Estimates, from a fitted model

Columns: ML-estimated total thermal conductivity [W/(m K)]; ML-estimated bulk modulus [GPa]; ML-estimated Young modulus [GPa]; ML-estimated volume per atom [Å³]
Ibam K2SnAs2 is 1.32, 20.3, 25.0, 33
niobium palladium phosphide NbPdP is 5.9, 195, 207, 14.5
Ba4SrSi6PtO18 is 1.82, 85, 100, 15.0
Ni4SeS3 is 9.7, 109, 121, 14.4
SrP4Pt2 is 4.42, 109, 96, 19.1
Ti1.007Se0.1S1.9 is 3.83, 47.0, 68, 19.3
aluminum iodide AlI is 1.79, 17.5, 26.7, 33
CaMg(GeO3)2 is 5.4, 107, 154, 11.7
La6ScCO12 is 1.82, 120, 121, 15.4
intermetallic Ti0.74Fe1.26 is 17.3, 181, 199, 13.0
scandium iodide ScI3 is 1.24, 13.9, 23.5, 38
rubidium potassium copper fluoride Rb0.1K0.9CuF3 is 2.10, 54, 72, 13.7
K2Sb is 0.97, 15.8, 19.5, 39
Y3B5O12 is 10.5, 188, 263, 9.9
Nd8Zr2Re3O22 is 1.61, 151, 181, 13.2
NaSrSb0.66P0.34 is 1.39, 33.8, 58, 30
iridium fluoride IrF4 is 3.33, 31.6, 42.6, 13.0
ZrNa2S3 is 1.97, 40.6, 63, 21
samarium yttrium oxide Sm3Y5O12 (Ia-3d) is 5.7, 142, 172, 15.2
TiS3Cu is 1.44, 55, 68, 18.3
I4/m TlHS is 0.92, 15.2, 17.4, 21
cadmium beryllium selenide Cd0.7Be0.3Se is 2.18, 62, 57, 24
F-43m MoI is 2.71, 27.6, 34.0, 28
tantalum chromium tin oxide TaCrSn3O10 is 7.5, 204, 265, 11.5
Ca3Nd4Hf4TeO20 is 1.66, 154, 199, 13.5
S4Sm2Sr is 1.66, 65, 83, 25
AgBiMg is 12.7, 52, 55, 24
Ca3Nb6N8O6 is 4.73, 170, 215, 12.4
Ce0.15La1.85C2.931 is 2.67, 89, 110, 17.3
ZnBiSeCl2 is 0.70, 36.9, 38.9, 26
Yb2Hf2Mg4Hg4Au is 16.3, 71, 92, 22
Ba6Dy3TaNb4O23 is 1.10, 121, 168, 14.8